* Ba2LaYCu4(010) surface (P2/c): ML-RPBE adsorption energy of O by RPBE -1.97 eV
* non-crystalline Al0.75Pb0.25O1.274N0.067: ML-r2SCAN+rVV10 (remark: a learned potential made the glass) Young's modulus 87 GPa
* Fe7Co9(111) surface (Pm-3m): ML-RPBE adsorption energy of C by RPBE 1.88 eV
* LiBiS2 (I4_1/amd): ML-r2SCAN+rVV10 mean lattice thermal conductivity with one isotope of each element at 300 K by the Boltzmann equation in r2SCAN 1.80 W/(m K)